Estimated by a model fitted to DFT

Formula  Space group  Case  Method  Result
c-silicon  -  substitutional oxygen adjacent to substitutional palladium (O_Si–Pd_Si)  ML-hybrid DFT (HSE06)  binding energy (positive if they attract) (between neutral defects) 1.98 eV
alpha-quartz silica  -  germanium-on-silicon substitution adjacent to the nitrogen interstitial (Ge_Si–Nᵢ)  surrogate hybrid DFT (HSE06)  binding energy (positive if they attract) (Fermi level at the conduction band's bottom) -0.25 eV
corundum (alumina)  -  sulfur-on-oxygen substitution adjacent to a tin-on-aluminum substitution (S_O–Sn_Al)  estimated hybrid DFT (HSE06)  binding energy (positive if they attract) (S_O(0) + Sn_Al(+1) → S_O–Sn_Al(+1)) 0.41 eV
hexagonal lanthanum oxide  -  manganese-on-lanthanum substitution adjacent to a sodium-on-lanthanum substitution (Mn_La–Na_La)  surrogate hybrid DFT (HSE06)  binding energy (positive if they attract) (between neutral defects) 1.1 eV
rhombohedral lanthanum aluminate  R-3c  beryllium-on-aluminum substitution adjacent to an iodine-on-oxygen substitution (Be_Al–I_O)  ML-hybrid DFT (HSE06)  binding energy (positive if they attract) (Be_Al(+1) + I_O(+3) → Be_Al–I_O(+4)) 1.89 eV
4H-silicon carbide  P6₃mc  fluorine-on-carbon substitution adjacent to the nickel interstitial (F_C–Niᵢ)  surrogate hybrid DFT (HSE06)  binding energy (positive if they attract) (F_C(+1) + Ni_i(+1) → F_C–Ni_i(+2)) 1.18 eV
IGZO  P2/m  beryllium-on-indium substitution adjacent to a tantalum-on-gallium substitution (Be_In–Ta_Ga), ordered alloy  ML-hybrid DFT (HSE06)  binding energy (positive if they attract) (Be_In(-1) + Ta_Ga(+2) → Be_In–Ta_Ga(+1)) 0.84 eV
m-zirconia  -  tungsten-on-zirconium substitution adjacent to the chromium interstitial (W_Zr–Crᵢ)  ML-predicted hybrid DFT (HSE06)  binding energy (positive if they attract) (W_Zr(-1) + Cr_i(-1) → W_Zr–Cr_i(-2)) 0.87 eV
magnesium oxide  Fm-3m  arsenic-on-oxygen substitution adjacent to a lanthanum-on-magnesium substitution (As_O–La_Mg)  surrogate hybrid DFT (HSE06)  binding energy (positive if they attract) (As_O(+4) + La_Mg(+1) → As_O–La_Mg(+5)) -1.14 eV
wurtzite gallium nitride  P6₃mc  titanium-on-gallium substitution adjacent to the carbon interstitial (Ti_Ga–Cᵢ)  estimated hybrid DFT (HSE06)  binding energy (positive if they attract) (Ti_Ga(+1) + C_i(0) → Ti_Ga–C_i(+1)) 0.73 eV
alpha-quartz GeO2  P3121  B on Ge's site next to interstitial F  ML-estimated hybrid DFT (HSE06)  binding energy (positive if they attract) (B_Ge(0) + F_i(+1) → B_Ge–F_i(+1)) 1.4 eV
zinc-blende aluminum arsenide  -  tellurium-on-arsenic substitution adjacent to the chlorine interstitial (Te_As–Clᵢ)  estimated hybrid DFT (HSE06)  binding energy (positive if they attract) (Fermi level at mid-gap) 0.21 eV
HZO  Pc  phosphorus-on-hafnium substitution adjacent to the cobalt interstitial (P_Hf–Coᵢ), ordered alloy  surrogate hybrid DFT (HSE06)  binding energy (positive if they attract) (Fermi level at the conduction band's bottom) 1.32 eV
baddeleyite-type hafnium oxide  -  iron-on-hafnium substitution adjacent to a zirconium-on-hafnium substitution (Fe_Hf–Zr_Hf)  surrogate hybrid DFT (HSE06)  binding energy (positive if they attract) (Fe_Hf(-2) + Zr_Hf(0) → Fe_Hf–Zr_Hf(-2)) 0.06 eV
bixbyite indium oxide  -  arsenic-on-oxygen substitution adjacent to the lithium interstitial (As_O–Liᵢ)  ML-estimated hybrid DFT (HSE06)  binding energy (positive if they attract) (As_O(+5) + Li_i(+1) → As_O–Li_i(+6)) -1.31 eV
zinc-blende SiGe  F-43m  gold-on-germanium substitution adjacent to a bismuth-on-germanium substitution (Au_Ge–Bi_Ge), ordered alloy  ML-estimated hybrid DFT (HSE06)  binding energy (positive if they attract) (Au_Ge(0) + Bi_Ge(+1) → Au_Ge–Bi_Ge(+1)) 0.15 eV
cubic cadmium telluride  -  gallium-on-cadmium substitution adjacent to a silicon-on-cadmium substitution (Ga_Cd–Si_Cd)  surrogate hybrid DFT (HSE06)  binding energy (positive if they attract) (Ga_Cd(+1) + Si_Cd(+2) → Ga_Cd–Si_Cd(+3)) -0.39 eV
wurtzite BeO  P63mc  Ga on O's site next to P on O's site  ML-hybrid DFT (HSE06)  binding energy (positive if they attract) (Ga_O(-3) + P_O(-1) → Ga_O–P_O(-4)) -0.61 eV
cubic zinc telluride  -  carbon interstitial adjacent to the nickel interstitial (Cᵢ–Niᵢ)  ML-estimated hybrid DFT (HSE06)  binding energy (positive if they attract) (C_i(0) + Ni_i(0) → C_i–Ni_i(0)) 0.7 eV
bixbyite yttrium oxide  -  gallium-on-yttrium substitution adjacent to a zirconium-on-yttrium substitution (Ga_Y–Zr_Y)  ML-estimated hybrid DFT (HSE06)  binding energy (positive if they attract) (Ga_Y(-2) + Zr_Y(0) → Ga_Y–Zr_Y(-2)) 0.4 eV
cubic diamond (carbon)  -  substitutional nitrogen adjacent to the nitrogen interstitial (N_C–Nᵢ)  ML-predicted hybrid DFT (HSE06)  binding energy (positive if they attract) (N_C(+1) + N_i(-1) → N_C–N_i(0)) 4.12 eV
wurtzite aluminum nitride  P6₃mc  lithium-on-aluminum substitution adjacent to the oxygen interstitial (Li_Al–Oᵢ)  estimated hybrid DFT (HSE06)  binding energy (positive if they attract) (Li_Al(-1) + O_i(0) → Li_Al–O_i(-1)) 1.27 eV
sinoite (disilicon dinitride oxide)  -  boron-on-silicon substitution adjacent to a sodium-on-silicon substitution (B_Si–Na_Si)  estimated hybrid DFT (HSE06)  binding energy (positive if they attract) (Fermi level at mid-gap) -0.62 eV
beta-Ga2O3  C2/m  Se on O's site next to Y on Ga's site  ML-estimated hybrid DFT (HSE06)  binding energy (positive if they attract) (Se_O(0) + Y_Ga(0) → Se_O–Y_Ga(0)) -0.26 eV
2H-MoS2  P63/mmc  As on Mo's site next to Zr on Mo's site  ML-predicted hybrid DFT (HSE06)  binding energy (positive if they attract) (Fermi level at the conduction band's bottom) -0.62 eV
β-Si3N4  P63/m  Al on Si's site next to Li on Si's site  surrogate hybrid DFT (HSE06)  binding energy (positive if they attract) (Al_Si(-1) + Li_Si(0) → Al_Si–Li_Si(-1)) 0.37 eV
2H-tungsten diselenide  -  carbon-on-selenium substitution adjacent to a rhenium-on-tungsten substitution (C_Se–Re_W)  surrogate hybrid DFT (HSE06)  binding energy (positive if they attract) (C_Se(-1) + Re_W(+1) → C_Se–Re_W(0)) 0.56 eV
ZB gallium arsenide  -  magnesium-on-gallium substitution adjacent to a scandium-on-gallium substitution (Mg_Ga–Sc_Ga)  ML-estimated hybrid DFT (HSE06)  binding energy (positive if they attract) (Fermi level at the conduction band's bottom) 0 eV
calcium fluoride  Fm-3m  aluminum-on-calcium substitution adjacent to a phosphorus-on-calcium substitution (Al_Ca–P_Ca)  estimated hybrid DFT (HSE06)  binding energy (positive if they attract) (Al_Ca(0) + P_Ca(-3) → Al_Ca–P_Ca(-3)) 1.65 eV
zinc-blende ZnSe  -  chlorine-on-selenium substitution adjacent to the iron interstitial (Cl_Se–Feᵢ)  ML-predicted hybrid DFT (HSE06)  binding energy (positive if they attract) (Cl_Se(+1) + Fe_i(+1) → Cl_Se–Fe_i(+2)) -0.33 eV
zinc-blende indium phosphide  -  chlorine-on-phosphorus substitution adjacent to an indium-site vacancy (Cl_P–V_In)  ML-estimated hybrid DFT (HSE06)  binding energy (positive if they attract) (Cl_P(+2) + v_In(-3) → Cl_P–v_In(-1)) 2.8 eV